Estimates, from a fitted model

Each compound, then its ML-estimated average atomic volume [Å^3]
Gd₂H₆Se₃O₁₂: 11.8
Sb₂TeH₄C₉O: 15.3
CaNi₀.₉₄Co₀.₀₆H₃: 9.0
RbNaMnSi₄O₁₀: 14.3
SbIrI₂O₂F₆: 18.6
CoS₁.₃₉Se₀.₆₁: 15.0
Rb2Ge2H8Ru: 15.3
V2NiIr2O10: 11.2